These notes report only estimates from a machine-learned model of what the named methods would give, not calculations or measurements. Some random noise has been added.

Here the segregation energy (minimum dopant energy over interface sites minus its energy within the semiconductor) for amorphous Ta0.8Zr0.2O2.4 on SiGe3 (001) with beryllium on the Si sublattice at the interface (remark: an idealized interface; a learned potential made the glass) is given by ML-predicted DFT (r2SCAN) as about -1.0 eV.
For an extra manganese atom between lattice sites in the interfacial region of Zr/Ge (111) (remark: an idealized interface), the ML-predicted DFT (r2SCAN) solute segregation energy (energy with the dopant at its preferred interface site less that with it in the semiconductor) is -2.9 eV.
At the ML-predicted DFT (r2SCAN) level, the bulk-to-interface transfer energy (dopant energy at the best interface site minus that in the semiconductor) for a substitutional gallium atom located at the Ge (001)/Y5Si3 (Mn5Si3 type) boundary (remark: an idealized interface) is -0.3 eV.
Note on carbon at an interstitial site at the interface of AuAl2 on Si (001) (remark: an idealized interface): dopant segregation energy (best interface site relative to the semiconductor interior, negative if the interface is preferred) with ML-predicted DFT (r2SCAN) is about -1.6 eV.
We consider interstitial lithium at an interface site in the Zr2Cu/Si (111) stack (remark: an idealized interface), for which the ML-predicted DFT (r2SCAN) bulk-to-interface segregation energy is -0.5 eV.
Next is an interface between Hf5Ge3 (Mn5Si3 type) and Si (001) containing magnesium substituting for Si (remark: an idealized interface), where ML-predicted DFT (r2SCAN) puts the interface segregation energy (lowest-energy interface site minus semiconductor bulk site) at -3.4 eV.
ML-predicted DFT (r2SCAN) puts the segregation energy (negative when the best interface site is more stable than a site inside the semiconductor) for an interstitial tantalum atom at the interface that Si (111) forms with ScSi (remark: an idealized interface) at -2.2 eV.
At the ML-predicted DFT (r2SCAN) level, the bulk-to-interface transfer energy (dopant energy at the best interface site minus that in the semiconductor) for the N_i defect at the junction of Sn (white tin) and Ge (111) (remark: an idealized interface) is -1.67 eV.
The energy of segregation (dopant at the optimal interface site minus dopant in the semiconductor) that ML-predicted DFT (r2SCAN) assigns to one vanadium atom in an interstitial position placed at the TiPdGe-on-Si (001) interface (remark: an idealized interface) is -2.8 eV.
